Rough figures, taken from calculations and perturbed at random.

At the approximate r²SCAN level, the migration energy along [0 0 1] for iron interstitial migration in orthorhombic disilicon dinitride oxide (No. 36, net charge 0, unpaired electrons: 2) is 0.7 eV.
This section concerns indium interstitial migration in monoclinic hafnium oxide (No. 14, singly positive), whose migration barrier in the (1 0 0) plane in approximate r²SCAN is 2.27 eV.
For the migration barrier in the (0 0 1) plane for arsenic interstitial migration in wurtzite zinc oxide (No. 186, triply positive) (remark: In r2SCAN a form with the displaced host atom further from the guest, or the host further rearranged, lies up to 0.4 eV below the lowest compact form), the approximate r²SCAN value is about 1.15 eV.
If approximate HSE is used for manganese interstitial migration in rhombohedral lithium tantalate (No. 161, doubly positive, unpaired electrons: 5), the resulting energy barrier for three-dimensional migration is 2.44 eV.
Density functional theory with approximate HSE puts the energy barrier for three-dimensional migration for diffusion of gallium-site calcium via gallium vacancies in zincblende gallium arsenide (No. 216, net charge -4) (remark: The guest and the vacancy have formal charges of one sign, so they may repel, and be kept together only by the definition; The r2SCAN search in 216 sites also met a path whose top is at only about 1.9 eV; The lowest form's or the saddle's largest moves, in the smaller cell and then in HSE06, add up to over 0.8 Å, so HSE06's value is less sure) at 1.84 eV.
The table lists the approximate r²SCAN energy barrier for three-dimensional migration for phosphorus interstitial migration in cuprite cuprous oxide (No. 224, singly positive) (remark: At the highest saddle the closed shell isn't the lowest electronic state) as 1.66 eV.
Approximate r²SCAN predicts the energy barrier for three-dimensional migration for bromine interstitial migration in zincblende gallium arsenide (No. 216, singly negative) to be about 0.56 eV.
[approximate r²SCAN] The energy barrier for three-dimensional migration for N migration by the interstitial mechanism in ZnS (F-43m, zinc-blende, charge -1) is about 1.8 eV.
Note that the approximate HSE energy barrier for three-dimensional migration for diffusion of aluminum-site iron via aluminum vacancies in zincblende aluminum arsenide (No. 216, triply negative, unpaired electrons: 5) is about 1.66 eV.
As for chromium interstitial migration in rutile tin dioxide (No. 136, triply positive, unpaired electrons: 3) (remark: By the program's test, r2SCAN's top is a crossing of two electronic states, and not a smooth saddle), the migration energy along [0 0 1] with approximate r²SCAN comes out at 1.92 eV.
The approximate r²SCAN functional places the energy barrier for three-dimensional migration for hydrogen interstitial migration in rocksalt zirconium nitride (No. 225) at 0.87 eV.
The predicted energy barrier for three-dimensional migration for phosphorus interstitial migration in zincblende aluminum arsenide (No. 216, singly positive), using approximate r²SCAN, is about 0.84 eV.
The approximate HSE number for the energy barrier for three-dimensional migration of diffusion of gallium-site titanium via gallium vacancies in zincblende gallium phosphide (No. 216, doubly negative) is about 2.07 eV.
Property: energy barrier for three-dimensional migration; system: W migration by the interstitial mechanism in LiTaO3 (R3c, rhombohedral, charge +6) (remark: In r2SCAN a form with the displaced host atom further from the guest, or the host further rearranged, lies up to 0.2 eV below the lowest compact form; In r2SCAN the search met a form with two or more host atoms on other elements' sites, 3.4 eV under the path's top; The lowest form's or the saddle's largest moves, in the smaller cell and then in HSE06, add up to over 0.8 Å, so HSE06's value is less sure); approximate r²SCAN value: 4.20 eV.
This section concerns platinum interstitial migration in rhombohedral yttrium oxyfluoride (No. 166, doubly positive) (remark: In r2SCAN the search met a form with two or more host atoms on other elements' sites, 2.5 eV under the path's top; The r2SCAN search in 96 sites also met a path whose top is at only about 2.0 eV), whose migration barrier in the (0 0 1) plane in approximate r²SCAN is 2.60 eV.
Approximate r²SCAN puts the migration energy along [1 2 -1] for Fe migration by the interstitial mechanism in LaAlO3 (R-3c, rhombohedral, charge +3, unpaired electrons: 3) at 1.64 eV.
